Neural-network predictions (not calculations)

Q: What does ML-r²SCAN give for the (10-12) surface plane of calcium zinc phosphide (CaZn2P2) (P-3m1) (from the bulk band edges)?
A: The VBM depth below vacuum is 4.16 eV.

Q: What does ML-r2SCAN+rVV10 give for the (010) surface plane of Ca2Li6Ba4K3P7 (P-1) (from the bulk band edges)?
A: The VBM depth below vacuum is 2.27 eV.

Q: What does ML-HSE give for the (10-1) surface plane of bismuth orthophosphate (P21/m) (from the bulk band edges)?
A: The VBM depth below vacuum is 8.02 eV.

Task: estimate the ML-r²SCAN result for the (010) surface of BiMoO4F (P21/c) (from the bulk band edges).
Answer: VBM depth below vacuum 7.99 eV

Q: What does ML-r²SCAN give for the (331) surface plane of Ag3Tl16Ca2As3O19 (P-43m) (from the bulk band edges)?
A: The VBM depth below vacuum is 4.64 eV.

Task: estimate the ML-HSE result for the (0001) surface plane of zinc nickel oxide (Zn4NiO6) (R-3c) (from the bulk band edges).
Answer: VBM depth below vacuum 7.48 eV

Q: What does ML-r²SCAN give for the (101) surface plane of lithium calcium aluminum germanide (LiCa2AlGe2) (Pnma) (from the bulk band edges)?
A: The VBM depth below vacuum is 2.79 eV.

Q: What does ML-r2SCAN+rVV10 give for the (10-10) surface plane of barium tetrathiophosphate (P-3m1) (from the bulk band edges)?
A: The VBM depth below vacuum is 5.15 eV.

Q: What does ML-HSE give for the (001) surface plane of Nd2(HPO3)3·H2O (P21/c) (from the bulk band edges) (remark: 4f levels left out)?
A: The VBM depth below vacuum is 8.53 eV.

Q: What does ML-HSE give for the (101) surface of KSn2Cl5 (I4/mcm) (from the bulk band edges)?
A: The VBM depth below vacuum is 6.93 eV.

Q: What does ML-r2SCAN+rVV10 give for the (001) surface plane of Ga4GeSb2Te (I-42m) (from the bulk band edges)?
A: The VBM depth below vacuum is 4.57 eV.

Task: estimate the ML-r²SCAN result for the (10-11) surface plane of potassium ytterbium oxide (KYbO2) (R-3m) (from the bulk band edges).
Answer: VBM depth below vacuum 2.70 eV

Q: What does ML-r²SCAN give for the (110) surface plane of MgAlO4B (Ccc2) (from the bulk band edges)?
A: The VBM depth below vacuum is 7.28 eV.

Task: estimate the ML-HSE result for the (100) surface plane of Zn2Si2AsP3 (C2) (from the bulk band edges).
Answer: VBM depth below vacuum 5.97 eV

Q: What does ML-r2SCAN+rVV10 give for the (10-14) surface of Ta2WMo2O14 (R-3m) (from the bulk band edges)?
A: The VBM depth below vacuum is 8.97 eV.

Task: estimate the ML-r²SCAN result for the (010) surface of Ca23Hf4TaO32 (Cmmm) (from the bulk band edges).
Answer: VBM depth below vacuum 2.23 eV